Machine-learning estimates, not calculations

Task: estimate the ML-estimated HSE06 result for the cobalt interstitial adjacent to the manganese interstitial (Co$_{i}$–Mn$_{i}$) in ordered Hf$_{0.5}$Zr$_{0.5}$O$_2$ (space group No. 7) (ordered alloy).
Answer: association energy (positive if bound) for Co$_{i}^{0}$ + Mn$_{i}^{0}$ → (Co$_{i}$-Mn$_{i}$)$^{0}$ 0.53 eV

Q: What does surrogate r²SCAN give for migration of the hafnium interstitial in θ-Al$_2$O$_3$ (neutral charge state)?
A: The migration barrier is 1.11 eV.

Q: What does estimated HSE06 give for migration of the arsenic interstitial in monoclinic ZrO$_2$ (3+ charge state)?
A: The migration barrier is 3.03 eV.

Task: estimate the ML-estimated HSE06 result for In on Mo's site next to P on Mo's site in 2H-MoS2 (space group P63/mmc) (remark: shallow levels aren't counted).
Answer: (-3/-2) level relative to the valence band maximum 1.09 eV

Task: estimate the surrogate HSE06 result for substitutional sulfur on the silicon site adjacent to substitutional tellurium on the silicon site (S$_{Si}$–Te$_{Si}$) in 4H-SiC (space group No. 186) (remark: shallow levels aren't counted).
Answer: (0/+1) level relative to the valence band maximum 2.34 eV

Task: estimate the ML-HSE06 result for substitutional phosphorus on the aluminum site adjacent to substitutional titanium on the aluminum site (P$_{Al}$–Ti$_{Al}$) in w-AlN.
Answer: association energy (positive if bound) for P$_{Al}^{-2}$ + Ti$_{Al}^{0}$ → (P$_{Al}$-Ti$_{Al}$)$^{-2}$ 1.01 eV

Q: What does ML-r²SCAN give for oxygen-vacancy-assisted migration of oxygen-site phosphorus in anatase TiO$_2$ (1- charge state)?
A: The migration barrier is 2.76 eV.

Q: What does surrogate HSE06 give for substitutional silver on the tungsten site adjacent to the carbon interstitial (Ag$_{W}$–C$_{i}$) in 2H-WSe$_2$ (remark: shallow levels aren't counted)?
A: The (0/+1) level relative to the valence band maximum is 0.32 eV.

Q: What does ML-HSE06 give for substitutional tin on the gallium site adjacent to substitutional yttrium on the gallium site (Sn$_{Ga}$–Y$_{Ga}$) in hexagonal GaN?
A: The association energy (positive if bound) for Sn$_{Ga}^{+1}$ + Y$_{Ga}^{0}$ → (Sn$_{Ga}$-Y$_{Ga}$)$^{+1}$ is -0.03 eV.

Q: What does estimated HSE06 give for substitutional carbon on the oxygen site adjacent to substitutional calcium on the aluminum site (C$_{O}$–Ca$_{Al}$) in rhombohedral LaAlO$_3$?
A: The association energy (positive if bound) for neutral pair from neutral constituents is 2.76 eV.

Task: estimate the ML-r²SCAN result for zinc-vacancy-assisted migration of zinc-site arsenic in zinc-blende ZnS (1- charge state).
Answer: migration barrier 1.9 eV

Q: What does ML-r²SCAN give for migration of the molybdenum interstitial in zinc-blende ZnSe (1+ charge state)?
A: The migration barrier is 0.91 eV.

Task: estimate the surrogate HSE06 result for substitutional lutetium on the gallium site adjacent to a vacant gallium site (Lu$_{Ga}$–Va$_{Ga}$) in zinc-blende GaAs (space group No. 216).
Answer: association energy (positive if bound) for Lu$_{Ga}^{0}$ + Va$_{Ga}^{-3}$ → (Lu$_{Ga}$-Va$_{Ga}$)$^{-3}$ 0.28 eV

Task: estimate the ML-estimated HSE06 result for substitutional phosphorus on the oxygen site adjacent to substitutional titanium on the lanthanum site (P$_{O}$–Ti$_{La}$) in A-type La$_2$O$_3$ (remark: shallow levels aren't counted).
Answer: (0/+2) level relative to the valence band maximum 2.62 eV

Task: estimate the surrogate HSE06 result for Ba on Hf's site next to La on Hf's site in monoclinic HfO2 (space group P21/c).
Answer: association energy (positive if bound) for Ba$_{Hf}^{+1}$ + La$_{Hf}^{0}$ → (Ba$_{Hf}$-La$_{Hf}$)$^{+1}$ 0.46 eV

Task: estimate the estimated HSE06 result for substitutional gallium on the phosphorus site adjacent to substitutional germanium on the indium site (Ga$_{P}$–Ge$_{In}$) in zinc-blende InP (space group No. 216).
Answer: association energy (positive if bound) for Fermi energy at mid-gap 0.74 eV

Task: estimate the ML-HSE06 result for substitutional germanium adjacent to substitutional platinum (Ge$_{Si}$–Pt$_{Si}$) in diamond cubic Si.
Answer: association energy (positive if bound) for Ge$_{Si}^{0}$ + Pt$_{Si}^{0}$ → (Ge$_{Si}$-Pt$_{Si}$)$^{0}$ 0.1 eV

Q: What does ML-r²SCAN give for migration of the boron interstitial in garnet Y$_3$Al$_5$O$_{12}$ (1- charge state)?
A: The migration barrier is 1.2 eV.

Task: estimate the estimated HSE06 result for substitutional gallium on the beryllium site adjacent to substitutional phosphorus on the oxygen site (Ga$_{Be}$–P$_{O}$) in alpha-BeO.
Answer: association energy (positive if bound) for neutral pair from neutral constituents 6.23 eV

Task: estimate the estimated HSE06 result for substitutional silicon on the tin site adjacent to a vacant tin site (Si$_{Sn}$–Va$_{Sn}$) in rutile SnO$_2$.
Answer: association energy (positive if bound) for Fermi energy at the valence band edge 1.55 eV

Task: estimate the ML-HSE06 result for substitutional cadmium on the boron site adjacent to substitutional gallium on the boron site (Cd$_{B}$–Ga$_{B}$) in hexagonal BN.
Answer: association energy (positive if bound) for Fermi energy at the valence band edge 0.5 eV

Q: What does ML-HSE06 give for substitutional yttrium on the zinc site adjacent to the carbon interstitial (Y$_{Zn}$–C$_{i}$) in wurtzite ZnO (space group No. 186) (remark: shallow levels aren't counted)?
A: The (+2/+3) level's depth below the conduction band minimum is 2.1 eV.

Q: What does ML-estimated HSE06 give for interstitial Cu next to interstitial F in bixbyite In2O3 (space group Ia-3)?
A: The association energy (positive if bound) for neutral pair from neutral constituents is 2.35 eV.

Q: What does ML-predicted HSE06 give for substitutional carbon on the oxygen site adjacent to a vacant oxygen site (C$_{O}$–Va$_{O}$) in alpha-quartz GeO$_2$ (space group No. 152)?
A: The association energy (positive if bound) for C$_{O}^{-2}$ + Va$_{O}^{0}$ → (C$_{O}$-Va$_{O}$)$^{-2}$ is 1.06 eV.

Q: What does ML-predicted r²SCAN give for migration of the carbon interstitial in β-Ga$_2$O$_3$ (2- charge state)?
A: The migration barrier is 1.48 eV.

Task: estimate the ML-HSE06 result for S on O's site next to Se on O's site in HfSiO4 (space group I41/amd) (remark: shallow levels aren't counted).
Answer: (-2/0) level relative to the valence band maximum 6.73 eV

Q: What does surrogate r²SCAN give for Ca migration by the vacancy mechanism in Cu (space group Fm-3m) (fcc, on Cu's site, paired with a vacancy of Cu)?
A: The migration barrier is 0.99 eV.

Task: estimate the estimated HSE06 result for Ga on C's site next to interstitial N in C (space group Fd-3m).
Answer: association energy (positive if bound) for Ga$_{C}^{-1}$ + N$_{i}^{-1}$ → (Ga$_{C}$-N$_{i}$)$^{-2}$ -0.57 eV

Q: What does estimated HSE06 give for substitutional beryllium on the tungsten site adjacent to substitutional calcium on the tungsten site (Be$_{W}$–Ca$_{W}$) in 2H-WS$_2$ (remark: shallow levels aren't counted)?
A: The (-3/-2) level relative to the valence band maximum is 1.32 eV.